lithium yttrium orthoborate (P2₁/c, no. 14)
functional: ML-DFT-r2SCAN
R (below Eg): 0.060

Ir₇Ge (Fm3̄m, no. 225)
functional: ML-DFT-r2SCAN
Young's modulus E: 484 GPa

NH4HCS2 (Pc)
functional: ML-r2SCAN+rVV10 shifted to the HSE06 gap
Abbe value: 16

Y₂NbGa (P4/mmm, no. 123)
functional: ML-DFT-r2SCAN
smallest principal value of unscreened ħω_p: 2.9 eV

TiAgRu₂ (P4/mmm, no. 123)
functional: ML-DFT-r2SCAN
atomisation energy per atom including spin-orbit effects: 5.1 eV per atom

LuPd₂Ru (P4/mmm, no. 123)
functional: ML-DFT-r2SCAN
interband ε2 at 1.25 eV: 33

interface of In₀.₀₆₂₅Al₀.₂₅Ga₀.₆₈₇₅N with AlₓGa₁₋ₓN (x = 0.875), pseudomorphic on In₀.₁₂₅Al₀.₈₇₅N(0001)
functional: ML-HSE06 + spin-orbit coupling
estimated band gap of In₀.₀₆₂₅Al₀.₂₅Ga₀.₆₈₇₅N: 3.5 eV

AgIn5Ga (C2/c)
functional: ML-DFT-r2SCAN
Fermi-level density of states: 0.40 per eV per atom

Sc₃Ru₂ (P3̄m1, no. 164)
functional: ML-DFT-r2SCAN
interband ε2 at 0.75 eV: 37

Ca6Cu2Ga (Immm)
functional: ML-DFT-r2SCAN
interband ε2 at 3 eV: 3.9

PdInPb3 (C2/m)
functional: ML-r2SCAN+rVV10
localized surface plasmon resonance quality factor −ε1/ε2 at 633 nm: 0.6

La₆MnGe₂S₁₄ (P3, no. 143)
functional: ML-r2SCAN shifted to the HSE06 gap
Δn(λ → ∞): 0.013